Approximate values from a learned model for known or invented materials.

When a (230)-oriented surface of Ag₂SbScS₄ (Pmn2₁) (from the bulk band edges) is calculated with ML-r²SCAN, the ionization energy is 5.77 eV.